Surrogate-model predictions

Formula; Theory; Remark; Work of separation [J/m²]
cubic TiIr₃(111) on top of tetragonal Mo₅Ge₃(101); ML-predicted r2SCAN+rVV10; -; 4.78
Im-3m W(110) on I4/mmm KrF2(101); ML-predicted r2SCAN+rVV10; this method failed a lab check: work of separation; 5
Cmcm ScGe2(001) on P4/nmm CaHBr(001); ML-predicted r2SCAN+rVV10; this method failed a lab check: work of separation; 0.35
cubic SrTe(100) on top of 4H SiC(112̄0); ML-predicted r2SCAN+rVV10; -; 0.74
Pmmn TaNi3(010) on P6/mmm YGa2(10-11); ML-predicted r2SCAN+rVV10; -; 3.56
I4/mmm SnF4(001) on Fm-3m ThO2(110); ML-predicted r2SCAN+rVV10; -; 0.59
interface between Ca(001) and TiAl-terminated antiperovskite-type Ti₃AlN(001); ML-predicted r2SCAN+rVV10; this method has passed no lab check, and failed one on pairs that react; 1.48
Fm-3m HfO2(111) on Immm Na2PtO2(011); ML-predicted r2SCAN+rVV10; -; 0.73